Machine-learning estimates, not calculations

- α-quartz SiO2, Re on Si's site next to interstitial Fe: estimated HSE06 association energy for Re_Si(+2) + Fe_i(+2) → Re_Si–Fe_i(+4) -2.52 eV
- wurtzite GaN, Y on Ga's site next to interstitial F: ML-estimated HSE06 pair binding energy (Y_Ga(0) + F_i(0) → Y_Ga–F_i(0)) 0.71 eV
- α-Al2O3, As on Al's site next to C on O's site: ML-estimated HSE06 binding energy for E_F pinned at mid-gap 3.31 eV
- bixbyite In2O3, Be on In's site next to Mg on In's site: ML-HSE06 charge-neutral pair binding energy 0.93 eV
- β-Si3N4, nearest-neighbor pair of an extra, interstitial sodium atom and a Hf_Si substitution: ML-estimated HSE06 binding energy (positive if they attract) (Hf_Si(-1) + Na_i(+1) → Hf_Si–Na_i(0)) 1.02 eV
- β-Ga2O3, complex of boron on the gallium site and interstitial oxygen: ML-predicted HSE06 energy lowering upon pairing, B_Ga(0) + O_i(-2) → B_Ga–O_i(-2) 0.63 eV
- diamond cubic silicon, complex formed by vanadium at an interstitial site and substitutional aluminum: ML-hybrid DFT (HSE06) complex binding energy (> 0 is attractive) for neutral defects 1.69 eV
- monoclinic ZrO2 (space group P21/c), extra, interstitial Be atom beside Mg replacing a Zr atom: estimated HSE06 binding energy for all-neutral constituents 7.49 eV